# Predictions of a model fitted to DFT for possibly hypothetical materials

Task: estimate the ML-HSE06 result for amorphous Si-Sc-La-Al-O-N (cation ratio Si:Sc:La:Al = 57:23:12:8, N/(N+O) = 0.21) (remark: a learned potential made the glass).
Answer: predicted gap with tail states 4.54 eV

Task: estimate the ML-HSE06 result for amorphous Si73Sc17Y10 oxide (remark: a learned potential made the glass).
Answer: predicted gap with tail states 5.81 eV

Q: What does ML-HSE06 give for amorphous SiAlTiOx (Si:Al:Ti = 61:30:9) (remark: a learned potential made the glass)?
A: The predicted gap with tail states is 4.59 eV.

Task: estimate the ML-r2SCAN result for amorphous Si-Al-O-N (cation ratio Si:Al = 60:40, N/(N+O) = 0.2) (remark: a learned potential made the glass).
Answer: predicted gap with tail states 3.79 eV

Q: What does ML-HSE06 give for amorphous Sr-Si-Ta-O-N (cation ratio Sr:Si:Ta = 53:43:4, N/(N+O) = 0.27) (remark: a learned potential made the glass)?
A: The predicted gap with tail states is 3.78 eV.

Task: estimate the ML-r2SCAN+D3 result for amorphous Ta–As–S (29 at.% Ta, 24 at.% As and 47 at.% S) (remark: a learned potential made the glass).
Answer: predicted gap without tail states 2.01 eV

Q: What does ML-r2SCAN+D3 give for amorphous Si–Se–S (2 at.% Si, 90 at.% Se and 8 at.% S) (remark: a learned potential made the glass)?
A: The predicted gap without tail states is 1.70 eV.

Q: What does ML-r2SCAN give for amorphous Al59Sr21As20 oxide (remark: a learned potential made the glass)?
A: The predicted gap with tail states is 3.85 eV.